Surrogate-model predictions

ML-estimated r2SCAN+rVV10 gives P63/mmc Mo2GaC(0001) on P-3m1 CaO2H2(0001) (remark: this method failed a lab check: work of separation) a W_sep of 0.74 J/m².

ML-estimated r2SCAN+rVV10 gives orthorhombic FeAs2(010) on top of orthorhombic Ag2SO4(001) a W_sep of 1.18 J/m².

ML-estimated r2SCAN+rVV10 predicts that cubic Co(111) on top of hexagonal InN(0001)B (remark: this method failed a lab check: work of separation) has a W_sep of 3.23 J/m².

ML-estimated r2SCAN+rVV10 gives orthorhombic Ag3Sn(001) on top of orthorhombic Li3PO4(100) (remark: this method failed a lab check: work of separation) a W_sep of 0.52 J/m².

ML-estimated r2SCAN+rVV10 predicts that a Ba(110)/Nb2O5(100) stack (remark: this method failed a lab check: a work of adhesion's change between two substrates) has a W_sep of 1.7 J/m².

ML-estimated r2SCAN+rVV10 gives cubic Mo3Si(111) on top of hexagonal MoSe2(0001) (remark: this method failed a lab check: work of separation) a W_sep of 1.42 J/m².

ML-estimated r2SCAN+rVV10 gives hexagonal Ti2AlC(0001) on top of cubic GaAs(110) (remark: this method failed a lab check: work of separation) a W_sep of 3.02 J/m².

ML-estimated r2SCAN+rVV10 gives rhombohedral NiS(10-11) on top of monoclinic Nb2O5(100) (remark: this method failed a lab check: work of separation) a W_sep of 0.92 J/m².

ML-estimated r2SCAN+rVV10 gives trigonal Sc2C(0001) on top of rhombohedral TlBiS2(10-14) (remark: this method failed a lab check: work of separation) a W_sep of 3 J/m².

ML-estimated r2SCAN+rVV10 predicts that Pnnm CuSe2(010) on Pnma BaCu2S2(001) (remark: this method failed a lab check: work of separation) has a W_sep of 0.78 J/m².

ML-estimated r2SCAN+rVV10 predicts that Al(111) on LiCl(110) (rock salt structure) (remark: this method failed a lab check: a work of adhesion's change between two substrates) has a W_sep of 0.28 J/m².

ML-estimated r2SCAN+rVV10 gives P-421c Pd4Se(001) on P42/nmc HfO2(100) (remark: this method failed a lab check: work of separation) a W_sep of 1.51 J/m².

ML-estimated r2SCAN+rVV10 predicts that cubic SrTe(100) on top of cubic Li2AgSb(100) has a W_sep of 0.87 J/m².

ML-estimated r2SCAN+rVV10 predicts that orthorhombic PbZrO3(011) on top of tetragonal ZnF2(101) has a W_sep of 1.19 J/m².

ML-estimated r2SCAN+rVV10 gives Fm-3m HfN(100) on Pnma TiB(001) a W_sep of 4.99 J/m².

ML-estimated r2SCAN+rVV10 gives tetragonal TaNi2(112) on top of hexagonal MoS2(0001) (remark: this method failed a lab check: work of separation) a W_sep of 1.45 J/m².

ML-estimated r2SCAN+rVV10 gives rhombohedral LiRhO2(10-14) on top of tetragonal MgSiAs2(001) a W_sep of 1.75 J/m².

ML-estimated r2SCAN+rVV10 gives Be(0001) on RuO2(101) (rutile structure) (remark: this method has passed no lab check, and failed one on pairs that react) a W_sep of 4.07 J/m².

ML-estimated r2SCAN+rVV10 predicts that cubic InTe(111) on top of cubic ScS(100) has a W_sep of 0.94 J/m².

ML-estimated r2SCAN+rVV10 predicts that cubic BaO(100) on top of tetragonal InGaAs2(001) [zincblende (100)] has a W_sep of 0.84 J/m².

ML-estimated r2SCAN+rVV10 predicts that tetragonal IrO2(100) on top of orthorhombic CaAg(001) has a W_sep of 3.12 J/m².

ML-estimated r2SCAN+rVV10 predicts that tetragonal Ta2Ni(211) on top of hexagonal CuS(0001) has a W_sep of 4.19 J/m².

ML-estimated r2SCAN+rVV10 predicts that monoclinic Ni3Sn4(100) on top of orthorhombic SrZnO2(101) (remark: this method failed a lab check: work of separation) has a W_sep of 1.57 J/m².

ML-estimated r2SCAN+rVV10 predicts that a Hf(0001)/Ti-terminated TiB2(0001) stack (remark: this method has passed no lab check, and failed one on pairs that react) has a W_sep of 4.44 J/m².

ML-estimated r2SCAN+rVV10 predicts that tetragonal IrO2(110) on top of hexagonal NiSb(10-10) has a W_sep of 1.53 J/m².

ML-estimated r2SCAN+rVV10 predicts that Re(0001) on HfGeO4(112) (scheelite structure) (remark: this method failed a lab check: a work of adhesion's change between two substrates) has a W_sep of 2.18 J/m².

ML-estimated r2SCAN+rVV10 gives Fm-3m K2PdCl6(110) on P42/mnm SnO2(110) a W_sep of 0.47 J/m².

ML-estimated r2SCAN+rVV10 predicts that Pm-3m ErMg(111) on Fm-3m Co(111) has a W_sep of 3.2 J/m².

ML-estimated r2SCAN+rVV10 predicts that hexagonal MoP(0001) on top of orthorhombic SrZnO2(100) (remark: this method failed a lab check: work of separation) has a W_sep of 2.05 J/m².

ML-estimated r2SCAN+rVV10 predicts that orthorhombic PtGe2(110) on top of cubic Pt(100) has a W_sep of 3.77 J/m².

ML-estimated r2SCAN+rVV10 gives orthorhombic RuAs2(101) on top of cubic NaCl(100) a W_sep of 0.34 J/m².

ML-estimated r2SCAN+rVV10 predicts that monoclinic TiO(20-1) on top of orthorhombic AuSn4(010) has a W_sep of 1.61 J/m².